Machine-learning estimates, not calculations

estimated HSE06 run on bixbyite In2O3, Ti on In's site next to interstitial Li finished: energy lowering upon pairing, Ti_In(+1) + Li_i(+1) → Ti_In–Li_i(+2) = -0.24 eV
ML-estimated HSE06 run on anatase TiO2 (I41/amd), complex of Fe in place of one Ti atom and Si substituting for O finished: charge-conserving binding energy for Fe_Ti(-1) + Si_O(0) → Fe_Ti–Si_O(-1) = 0.78 eV
ML-HSE06 run on monoclinic Ga2O3, complex of substitutional In on the Ga sublattice and substitutional Ni on the Ga sublattice finished: binding energy of the +1 complex = -0.02 eV
ML-HSE06 run on monoclinic ZrO2, nearest-neighbor pair of a manganese atom at an interstitial site and scandium substituting for zirconium finished: energy lowering upon pairing, Sc_Zr(-1) + Mn_i(+3) → Sc_Zr–Mn_i(+2) = 1.08 eV
ML-estimated HSE06 run on Hf0.5Zr0.5O2 in hafnia's polar orthorhombic form, with Hf and Zr in alternate (001) planes, first-neighbour pair formed by Cr at an interstitial site and substitutional La on the Zr site finished: energy released by the reaction La_Zr(-1) + Cr_i(+2) → La_Zr–Cr_i(+1) = 0.64 eV
ML-estimated HSE06 run on cubic BAs (F-43m), first-neighbour pair formed by one N atom in place of a host As atom and Si occupying one B site finished: binding energy (positive if they attract) (N_As(-1) + Si_B(+1) + e⁻ → N_As–Si_B(-1)) = 1.51 eV
ML-HSE06 run on zinc-blende AlAs, Hf_Al-Sn_Al complex finished: binding energy (positive if they attract) (Hf_Al(0) + Sn_Al(+1) → Hf_Al–Sn_Al(+1)) = 0.02 eV
ML-estimated HSE06 run on w-AlN, Al_N substitutional defect directly beside N substituting for Al finished: charge-conserving binding energy for Al_N(0) + N_Al(0) → Al_N–N_Al(0) = 7.3 eV
ML-estimated HSE06 run on 4H-SiC, one Bi atom in place of a host Si atom paired with one Pd atom in place of a host Si atom at nearest-neighbour distance finished: energy gain upon Bi_Si(+1) + Pd_Si(-1) → Bi_Si–Pd_Si(0) = 0.47 eV
ML-HSE06 run on quartz-type GeO2, In in place of one Ge atom next to a Lu atom occupying a Ge site finished: binding energy of the complex formed via In_Ge(-1) + Lu_Ge(-1) → In_Ge–Lu_Ge(-2) = -0.83 eV
surrogate HSE06 run on bixbyite Sc2O3, Zr on Sc's site next to interstitial K finished: binding energy at E_F = the conduction band's bottom = 0.32 eV
surrogate HSE06 run on cuprite Cu2O, nearest-neighbor pair of substitutional Mg on the Cu sublattice and C replacing an O atom finished: binding energy for C_O(-1) + Mg_Cu(0) → C_O–Mg_Cu(-1) = 1.26 eV